## (101̄1)-oriented CuTa₃C₂S₂ surface (#166)
ML-RPBE results
adsorption energy of N by RPBE: -0.17 eV

## a-AlMgOx (Al:Mg = 78:22)
ML-HSE results
remark: a learned potential made the glass
predicted gap with tail states: 4.98 eV

## Cu₂TeMoO₈ (#2), V_O⁰ defect, O-rich regime
ML-GGA-PBEsol results
defect formation energy: 1.50 eV

## Zr₄Sc₂NiGePt₄ (#124)
ML-r²SCAN results
energy of formation: -0.99 eV per atom

## Sn₂CaO₄ (#74)
ML-r2SCAN+rVV10 results
predicted band gap: 1.70 eV

## (110)-oriented BeGeSb₂ surface (#122), from the bulk band edges
ML-r2SCAN+rVV10 results
ionization potential: 4.72 eV

## a-Si₀.₆₆B₀.₁₉Li₀.₁Ti₀.₀₅Ox
ML-r2SCAN+rVV10 results
remark: a learned potential made the glass
formation energy: -2.87 eV/atom

## KGe₃AsP₂ (#26)
ML-r2SCAN+rVV10 results
energy of formation: -0.25 eV per atom